Learned estimates of DFT results for known or invented materials:

With ML-DFT-r2SCAN, we obtain for SrRuMg2Ga4 (R-3m) a mean imaginary part of the interband dielectric function from 800 to 2500 nm of 28.